Estimates from a network trained on simulations for real and hypothetical materials.

Calculations on Al_Zn in Cu2ZnSnSe4 (space group I-4, #82) with ML-r2SCAN with HSE06 band edges (remark: further charges may be stable) yield a (+1/0) charge transition level above the VBM of 0.80 eV.
With ML-r2SCAN+rVV10, we obtain for MnTi2Te6 (space group C2/m) (remark: without LO-TO splitting) a highest phonon wavenumber at q = 0 (without LO–TO splitting) of 261 cm-1.
Calculations on CsKCaNb6Cl18 (space group C2/c, #15) with ML-HSE06 yield an estimated band gap of 1.59 eV.
Calculations on amorphous Ir41Hf37Zr12La10 oxynitride with 50% N with ML-r2SCAN (remark: a learned potential made the glass) yield a total dielectric constant (electronic + ionic) of 24.8.
With ML-r2SCAN, we obtain for W2AgAs (space group P2_1/m, #11) an estimated band gap of 0.00 eV.
Calculations on CsKRbCu3As2 (space group P2_1/c, #14) with ML-r2SCAN yield a shear modulus of elasticity of 9.6 GPa.
Calculations on a neutral As vacancy in B8BiAs7 (space group F-43m) (As-rich) with ML-r2SCAN yield a defect formation enthalpy ΔHf of 4.13 eV.
With ML-r2SCAN+rVV10, we obtain for amorphous Bi39Al35Hf26 oxide (remark: a learned potential made the glass) a density ρ of 7.43 g/cc.